At the ML-HSE06 level, ZnSnSbN (space group Cc) shows an estimated smallest direct gap including spin–orbit coupling (SOC) of 0.35 eV.
At the ML-HSE06 level, Tl2SiS3 (space group P-1) shows an estimated smallest direct gap including spin–orbit coupling (SOC) of 2.68 eV.
At the ML-r2SCAN+rVV10 level, TlCa2SbCl8 (space group I41/a) shows an estimated smallest direct gap including spin–orbit coupling (SOC) of 3.35 eV.
At the ML-HSE06 level, Cs4Zr3Te16 (space group P-1) shows an estimated smallest direct gap including spin–orbit coupling (SOC) of 1.35 eV.
According to ML-HSE06, Sn15H11IO4 (space group P-1) has an estimated smallest direct gap including spin–orbit coupling (SOC) of 1.40 eV.
According to ML-r2SCAN+rVV10, HoSbSe3 (space group P21/m) (remark: 4f levels left out) has an estimated smallest direct gap including spin–orbit coupling (SOC) of 1.19 eV.
According to ML-HSE06, Ba4NpN5 (space group P2) has an estimated smallest direct gap including spin–orbit coupling (SOC) of 1.43 eV.
At the ML-HSE06 level, Mg2CdSe3 (space group C2/c) shows an estimated smallest direct gap including spin–orbit coupling (SOC) of 2.11 eV.
At the ML-r2SCAN+rVV10 level, TlBi5S8 (space group Pc) shows an estimated smallest direct gap including spin–orbit coupling (SOC) of 0.89 eV.
According to ML-r2SCAN, ScGeNbO6 (space group Pbca) has an estimated smallest direct gap including spin–orbit coupling (SOC) of 3.53 eV.
According to ML-r2SCAN+rVV10, Bi2Se2S (space group R3m) has an estimated smallest direct gap including spin–orbit coupling (SOC) of 0.24 eV.
At the ML-r2SCAN+rVV10 level, Bi2GeO5 (space group Cm) shows an estimated smallest direct gap including spin–orbit coupling (SOC) of 2.48 eV.
At the ML-r2SCAN+rVV10 level, Fr4AuBr3 (space group Cmmm) shows an estimated smallest direct gap including spin–orbit coupling (SOC) of 3.32 eV.
At the ML-r2SCAN+rVV10 level, Cs3Tm11S18 (space group C2/m) (remark: 4f levels left out) shows an estimated smallest direct gap including spin–orbit coupling (SOC) of 2.25 eV.
At the ML-HSE06 level, Tl2ZnSiO4 (space group I-42m) shows an estimated smallest direct gap including spin–orbit coupling (SOC) of 2.25 eV.
At the ML-r2SCAN+rVV10 level, C12H12BiCl3P2 (space group P-1) shows an estimated smallest direct gap including spin–orbit coupling (SOC) of 3.24 eV.
According to ML-r2SCAN+rVV10, P4H4ZnCsN2S (space group Pc) has an estimated smallest direct gap including spin–orbit coupling (SOC) of 2.75 eV.
At the ML-r2SCAN+rVV10 level, Ba2PbCl6 (space group P-31m) shows an estimated smallest direct gap including spin–orbit coupling (SOC) of 3.84 eV.
According to ML-r2SCAN+rVV10, CsRbLiI3 (space group Cmcm) has an estimated smallest direct gap including spin–orbit coupling (SOC) of 4.15 eV.
According to ML-HSE06, CaY2Po4 (space group P2/m) has an estimated smallest direct gap including spin–orbit coupling (SOC) of 0.39 eV.
At the ML-HSE06 level, Cs11Tl6Br29 (space group C2/m) shows an estimated smallest direct gap including spin–orbit coupling (SOC) of 1.80 eV.
At the ML-HSE06 level, YRuGaH6 (space group P312) shows an estimated smallest direct gap including spin–orbit coupling (SOC) of 2.75 eV.
According to ML-r2SCAN+rVV10, CuC8F16Gd4I (space group I4) has an estimated smallest direct gap including spin–orbit coupling (SOC) of 2.17 eV.
At the ML-r2SCAN level, Na2TmSO4(PO4) (space group Ibca) (remark: 4f levels left out) shows an estimated smallest direct gap including spin–orbit coupling (SOC) of 6.05 eV.